Estimates, from a fitted model

ML-estimated band gap [electron volts]
NaInP2Se6: 2.05
cadmium potassium silver sulfide (CdK2Ag4S4) (space group #72): 1.98
LiHgPS4: 2.94
zinc yttrium oxide (Zn0.83Y0.17O): 3.41
La2In6Ag2Sb4S7: 0.84
Mg3Te2F2: 2.82
KY2BrO6: 4.19
GaP0.81Sb0.19: 1.79